Estimates from a network trained on simulations for materials that may not exist:

We ran ML-r²SCAN+rVV10 on a-P$_{2}$O$_{5}$-HfO$_{2}$-WO$_{3}$ (molar ratio 30.7:37.9:31.4) (remark: a learned potential made the glass) and found that its E is 53 GPa.
When amorphous Sn49Zr32P19 oxide is calculated with ML-r²SCAN+rVV10 (remark: a learned potential made the glass), the E is 104 GPa.
We ran ML-r²SCAN+rVV10 on a-Se$_{92}$In$_{8}$ (remark: a learned potential made the glass) and found that its E is 14.2 GPa.
When Co$_{54}$Ta$_{39}$Hf$_{7}$ metallic glass is calculated with ML-r²SCAN (remark: a learned potential made the glass; the modulus is about 15% above a fully relaxed glass's), the E is 152 GPa.
When a-SiO$_{2}$-TeO$_{2}$ (31 mol% TeO$_{2}$, balance SiO$_{2}$) is calculated with ML-r²SCAN+rVV10 (remark: a learned potential made the glass), the E is 56 GPa.
We ran ML-r²SCAN+rVV10 on a-Ge$_{51}$Se$_{28}$Sb$_{21}$ (remark: a learned potential made the glass) and found that its E is 42.1 GPa.
We ran ML-r²SCAN+rVV10 on a-In$_{2}$O$_{3}$-WO$_{3}$-SnO$_{2}$ (molar ratio 57.5:22:20.5) (remark: a learned potential made the glass) and found that its E is 99 GPa.
When a-Ta$_{2}$O$_{5}$-B$_{2}$O$_{3}$-SiO$_{2}$ (molar ratio 64.6:12.4:23) is calculated with ML-r²SCAN+rVV10 (remark: a learned potential made the glass), the E is 81 GPa.
We ran ML-r²SCAN on amorphous Mg48Zr40Ge12 (remark: a learned potential made the glass; the modulus is about 15% above a fully relaxed glass's) and found that its E is 68 GPa.
When a-Ti$_{0.47}$Mg$_{0.31}$Hf$_{0.22}$O$_{0.68}$N$_{0.68}$ is calculated with ML-r²SCAN+rVV10 (remark: a learned potential made the glass), the E is 148 GPa.
We ran ML-r²SCAN+rVV10 on a-HfO$_{2}$-Nb$_{2}$O$_{5}$-ZrO$_{2}$-Al$_{2}$O$_{3}$ (molar ratio 56.1:22.9:16.6:4.5) (remark: a learned potential made the glass) and found that its E is 117 GPa.
When a-Si$_{0.22}$C$_{0.44}$H$_{0.34}$ (2.568 g/cm3) is calculated with ML-r²SCAN+rVV10 (remark: a learned potential made the glass), the E is 237 GPa.
When Ti$_{69}$Al$_{16}$Ni$_{15}$ metallic glass is calculated with ML-r²SCAN (remark: a learned potential made the glass; the modulus is about 15% above a fully relaxed glass's), the E is 107 GPa.
When a-ZnO-WO$_{3}$-GeO$_{2}$-Ga$_{2}$O$_{3}$ (molar ratio 54.6:26.8:15.5:3.1) is calculated with ML-r²SCAN+rVV10 (remark: a learned potential made the glass), the E is 62 GPa.
We ran ML-r²SCAN+rVV10 on amorphous Ba35Sb9Te14Se42 (remark: a learned potential made the glass) and found that its E is 26.9 GPa.
When a-As$_{56}$S$_{33}$Ge$_{11}$ is calculated with ML-r²SCAN+rVV10 (remark: a learned potential made the glass), the E is 21.9 GPa.
When a-Al$_{2}$O$_{3}$-SiO$_{2}$-P$_{2}$O$_{5}$ (molar ratio 60.7:29.1:10.3) is calculated with ML-r²SCAN+rVV10 (remark: a learned potential made the glass), the E is 115 GPa.
When a-La$_{2}$O$_{3}$-Ta$_{2}$O$_{5}$-HfO$_{2}$-Al$_{2}$O$_{3}$ (molar ratio 49.6:21.7:26.1:2.6) is calculated with ML-r²SCAN+rVV10 (remark: a learned potential made the glass), the E is 92 GPa.
We ran ML-r²SCAN+rVV10 on a-HfO$_{2}$-BaO-PbO (molar ratio 51:29:20) (remark: a learned potential made the glass) and found that its E is 64 GPa.
When amorphous Co42W23B35 is calculated with ML-r²SCAN (remark: a learned potential made the glass; the modulus is about 15% above a fully relaxed glass's), the E is 247 GPa.
We ran ML-r²SCAN+rVV10 on a-Te$_{83}$Ge$_{9}$Sn$_{8}$ (remark: a learned potential made the glass) and found that its E is 21.0 GPa.
We ran ML-r²SCAN+rVV10 on amorphous La44Zr36Al20 oxynitride with 27% N (remark: a learned potential made the glass) and found that its E is 101 GPa.
We ran ML-r²SCAN+rVV10 on a-Bi$_{0.62}$Zr$_{0.24}$Si$_{0.14}$O$_{0.73}$N$_{0.64}$ (remark: a learned potential made the glass) and found that its E is 73 GPa.
When amorphous Se59Sn26Al7Nb8 oxide is calculated with ML-r²SCAN+rVV10 (remark: a learned potential made the glass), the E is 53 GPa.